ML estimates for real and hypothetical materials (not simulated directly):

MgAg2SiTe4 in I-42m, tetragonal, Al-for-Si substitution
functional: ML-r²SCAN+rVV10 with HSE06 band edges
remark: further charges may be stable
charge-state transition level (0/-1) referenced to the VBM: 0.1 eV

AlZnPS in Pmc2_1, orthorhombic, vacancy on the Al sublattice
functional: ML-r²SCAN+rVV10 with HSE06 band edges
remark: further charges may be stable
charge-state transition level (0/-1) referenced to the VBM: 1.1 eV

AlZn2CuSe4 in I-42m, tetragonal, Li-for-Zn substitution
functional: ML-r²SCAN with HSE06 band edges
remark: further charges may be stable
charge-state transition level (0/-1) referenced to the VBM: 0.2 eV

Ca2TaN3 in C2/c, N vacancy
functional: ML-DD-RSH-CAM
remark: further charges may be stable
charge-state transition level (0/-1) referenced to the VBM: 3.4 eV

MgAs4 in P4_12_12, tetragonal, Te-for-As substitution
functional: ML-HSE06
remark: further charges may be stable
charge-state transition level (0/-1) referenced to the VBM: 1.4 eV

SnSr2O3 in P2_1/c, monoclinic, vacancy on the O sublattice
functional: ML-PBE0
remark: further charges may be stable
charge-state transition level (0/-1) referenced to the VBM: 3.2 eV

Sc2Mg2Te5 in P-1, triclinic, Sc-on-Te antisite defect
functional: ML-HSE06
remark: further charges may be stable
charge-state transition level (0/-1) referenced to the VBM: 1.2 eV

Ag2GeS3 in Cmc2_1, orthorhombic, Al-for-Ge substitution
functional: ML-HSE06
remark: further charges may be stable
charge-state transition level (0/-1) referenced to the VBM: 0.2 eV

AlSb in P63mc, In on Al's site
functional: ML-r²SCAN+rVV10 with HSE06 band edges
remark: further charges may be stable
charge-state transition level (0/-1) referenced to the VBM: 1.7 eV

FeScCu2O4 in P-3m1, trigonal, vacancy on the Cu sublattice
functional: ML-r²SCAN with HSE06 band edges
remark: further charges may be stable
charge-state transition level (0/-1) referenced to the VBM: 0.2 eV

SrLa3GeSe7 in P6_3, hexagonal, vacancy on the Sr sublattice
functional: ML-DD-RSH-CAM
remark: further charges may be stable
charge-state transition level (0/-1) referenced to the VBM: 0.4 eV

SnLaSbO6 in P312, trigonal, C-for-O substitution
functional: ML-HSE06
remark: further charges may be stable
charge-state transition level (0/-1) referenced to the VBM: 3.8 eV